AlCr on amorphous HfO2 with 4.5 O/nm² between them
functional: ML-r2SCAN meta-GGA
remark: a learned potential made the glass; this method failed a lab check
effective work function of the metal on the dielectric: 3.69 eV

largely disordered PtY deposited on amorphous Al2O3, interfacial oxygen 4.5 nm⁻²
functional: ML-r2SCAN meta-GGA
remark: a learned potential made the glass; this method failed a lab check
effective work function of the metal on the dielectric: 3.55 eV

crystalline TiWC2 on amorphous HfO2 with 4.5 O/nm² between them
functional: ML-r2SCAN meta-GGA
remark: a learned potential made the glass; this method failed a lab check
effective work function of the metal on the dielectric: 4.00 eV

Al3Sb deposited on amorphous Al2O3
functional: ML-r2SCAN meta-GGA
remark: a learned potential made the glass; this method failed a lab check
effective work function of the metal on the dielectric: 3.66 eV

crystalline Nb3Cr deposited on amorphous HfO2
functional: ML-r2SCAN meta-GGA
remark: a learned potential made the glass; this method failed a lab check
effective work function of the metal on the dielectric: 3.78 eV

WV deposited on amorphous HfO2
functional: ML-r2SCAN meta-GGA
remark: a learned potential made the glass; this method failed a lab check
effective work function of the metal on the dielectric: 3.81 eV

LaZn on amorphous ZrO2
functional: ML-r2SCAN meta-GGA
remark: a learned potential made the glass; this method failed a lab check
effective work function of the metal on the dielectric: 3.59 eV

crystalline Mg3Zr deposited on amorphous HfO2, interfacial oxygen 2 nm⁻²
functional: ML-r2SCAN meta-GGA
remark: a learned potential made the glass; this method failed a lab check
effective work function of the metal on the dielectric: 3.43 eV

Os3Pt deposited on amorphous ZrO2
functional: ML-r2SCAN meta-GGA
remark: a learned potential made the glass; this method failed a lab check
effective work function of the metal on the dielectric: 4.66 eV

crystalline V3Sn deposited on amorphous HfO2
functional: ML-r2SCAN meta-GGA
remark: a learned potential made the glass; this method failed a lab check
effective work function of the metal on the dielectric: 3.87 eV

largely disordered CaMo on amorphous HfO2
functional: ML-r2SCAN meta-GGA
remark: a learned potential made the glass; this method failed a lab check
effective work function of the metal on the dielectric: 3.33 eV

largely disordered BeW deposited on amorphous Al2O3
functional: ML-r2SCAN meta-GGA
remark: a learned potential made the glass; this method failed a lab check
effective work function of the metal on the dielectric: 4.13 eV